Throughout this document, values are a machine-learned model's estimates of what the named functional would produce, not calculations or measurements. Some random noise has been added.

Density functional theory with ML-predicted HSE06 puts the binding energy (separated minus paired, all defects neutral) for the nearest-neighbour configuration of one Cu atom in an interstitial position and one Zn atom in an interstitial position in bixbyite Y2O3 at 0.95 eV.
With ML-predicted HSE06, the pair binding energy (neutral charge states, negative if unbound) for a pair of adjacent defects in monolayer MoS2 comprising Ca occupying one Mo site and N at a site normally held by S is 0.80 eV.
For Ge on the W sublattice as a nearest neighbour of an extra B atom on the monolayer in monolayer WS2, we find the ML-predicted HSE06 defect-pair binding energy (all species neutral, positive for attraction) to be 4.4 eV.
Result for a pair of adjacent defects in Si (Fd-3m) comprising substitutional W and the Ta interstitial, ML-predicted HSE06 level, association energy (energy released on pairing, with all species neutral): 2.3 eV.
For reference, the ML-predicted r2SCAN+rVV10 work of separation after relaxation for Ag(001) bonded to fluorite-type CdF2(111) with 2.0 O atoms per square nanometre in between (remark: this method failed a lab check: a work of adhesion's change between two substrates) is 0.8 J/m2.
In the ML-predicted r2SCAN description of the B-on-Ge substitution at an interface site in the La/Ge(111) stack (remark: an idealized interface), the segregation energy per atom (most stable interface position minus a position inside the semiconductor) is -0.79 eV.
[ML-predicted r2SCAN] The dopant segregation energy (best interface site relative to the semiconductor interior, negative if the interface is preferred) for one Pd atom in an interstitial position at the Si(111) face beneath a layer of Ca (remark: an idealized interface) is -2.4 eV.
Next is a single Zr atom replacing La with Zn at a site normally held by La as its nearest neighbour in LaAlO3, where ML-predicted HSE06 puts the pair dissociation energy (energy needed to split the neutral pair into isolated neutral defects) at about 4.2 eV.
ML-predicted r2SCAN+rVV10 impurity-modified work of separation for the Sn(100)/matlockite-type LaOBr(001) junction incorporating C at an areal density of 13.6 nm^-2 (remark: this method failed a lab check: a work of adhesion's change between two substrates): about 0.4 J/m².
